Compound  Space group  Functional  ρ(300 K) [μΩ·cm]
RhGe  P-62m  ML-DFT (PBEsol)  20.7
HfAl<sub>8</sub>Zn<sub>4</sub>Fe<sub>3</sub>W  P2/m  ML-DFT (PBEsol)  58
LuMgZn4BRh  Cm  ML-r2SCAN meta-GGA  27.3
MgTa<sub>2</sub>Ir<sub>3</sub>  P4/mmm  ML-PBEsol + SOC  19.2
Cd<sub>7</sub>Co<sub>8</sub>Ni<sub>49</sub>  P2<sub>1</sub>/m  ML-r2SCAN meta-GGA  7.9
ErMo<sub>2</sub>Al<sub>4</sub>  I4/mmm  ML-r2SCAN meta-GGA  26.3
Mg<sub>3</sub>Ti<sub>3</sub>Co<sub>5</sub>As<sub>2</sub>Ir  Amm2  ML-r2SCAN meta-GGA  62
Ti<sub>5</sub>Sb<sub>3</sub>N  P6<sub>3</sub>/mcm  ML-r2SCAN meta-GGA  121
ThIr<sub>2</sub>B<sub>2</sub>C  I4/mmm  ML-r2SCAN meta-GGA  16.2
Mn<sub>2</sub>IrRh  I-4m2  ML-DFT (PBEsol)  20.1
MgRhIr<sub>2</sub>  Imma  ML-r2SCAN meta-GGA  11.5
YHfSn<sub>2</sub>Ge<sub>2</sub>N<sub>6</sub>  Cm  ML-PBEsol + SOC  37.6
Pr<sub>4</sub>MgHg<sub>3</sub>O<sub>4</sub>  P4/nmm  ML-DFT (PBEsol)  40.3
CrTiB<sub>4</sub>  Immm  ML-r2SCAN meta-GGA  12.8
Sr<sub>3</sub>Mn  Pnma  ML-r2SCAN meta-GGA  85
Y<sub>2</sub>Cu<sub>9</sub>Zn<sub>8</sub>  R-3m  ML-r2SCAN meta-GGA  22.9